At the ML-r²SCAN level, Ga2(CN2)3 (R-3c) shows a κL (avg., isotopically pure, 300 K, r2SCAN-BTE) of 5.9 W/mK.
At the ML-RPBE level, the (010) surface plane of Sr2AlSn3 (Cm) shows a ΔE_OH* (RPBE) of -1.33 eV.
At the ML-r2SCAN with HSE06 band edges level, S on the Ge site in Ag2MgGeS4 (C2/m) (remark: further charges may be stable) shows a (0/1−) charge transition level above the VBM of 1.16 eV.
At the ML-r²SCAN level, La3BeCrS7 (P63) (remark: without LO-TO splitting) shows a maximum zone-center phonon frequency (no LO-TO splitting) of 523 cm-1.